| compound | symmetry | system | functional | remark | result |
|---|---|---|---|---|---|
| CrB2O6 (001) | Ibam, No. 72 | - | ML-r2SCAN+U | - | ionization potential 8.26 eV |
| chromium diarsenide | C2/m, No. 12 | - | ML-r2SCAN | - | resistivity at 300 K 66 μΩ cm |
| Ti4Ta2Nb | P-1 | neutral Ta vacancy, Ta-rich | ML-r2SCAN | - | defect formation energy 2.64 eV |
| Gd12V11O36 | P-1, No. 2 | Gd/V site exchange, charge: 0 | ML-r2SCAN | - | energy to exchange two nearby atoms 2.45 eV |
| Tl2HgS7 | C222 | - | ML-r2SCAN | - | mean electron mass 0.67 electron masses |
| Mg9GaSn2 | P4/mmm, No. 123 | Mg_Sn + Sn_Mg antisite pair, charge: 0 | ML-r2SCAN | - | energy to exchange two nearby atoms 0.87 eV |
| MgAu6Bi2 | P3m1 | (0001) surface | ML-r2SCAN | - | surface energy 0.59 J/m² |
| CeNi2Sb2 | P4/nmm, No. 129 | - | ML-r2SCAN | - | energy of formation -0.68 eV per atom |
| tetragonal molybdenum dioxide (101) contact to cubic aluminum phosphide (100) | - | - | ML-r2SCAN+rVV10 with HSE06 band edges | this method failed a lab check | electron barrier 1.00 eV |
| molybdenum(110)/WSi2N4 monolayer | - | - | ML-r2SCAN+rVV10 with HSE06 band edges | this method failed a lab check | electron barrier 0.34 eV |
| SrLa3Y2In4 | P4/mmm, No. 123 | - | ML-r2SCAN | - | bulk modulus 43.7 GPa |
| orthorhombic potassium cuprate(III) (110)/rhombohedral RbSmO2(10-14) interface | - | - | ML-r2SCAN+rVV10 | this method failed a lab check | work of separation 0.50 J/m² |
| Hf3TiC2 | Cmmm, No. 65 | neutral C monovacancy, C-rich | ML-r2SCAN | - | defect formation energy 2.89 eV |
| Mg2Sn5Se12 | P2/m | at 300 K | ML-r2SCAN+rVV10 | - | isotopically pure lattice thermal conductivity 3.18 W/(m K) |
| a-Ti0.6Al0.4O1.54N0.17 gate dielectric on 4H-SiC | - | - | ML-r2SCAN with hybrid band edges | a learned potential made the glass; this method failed a lab check | electron barrier -0.33 eV |
| amorphous As51Nb38Mg11 oxide | - | - | ML-r2SCAN+rVV10 | a learned potential made the glass | density 4.17 g/cm³ |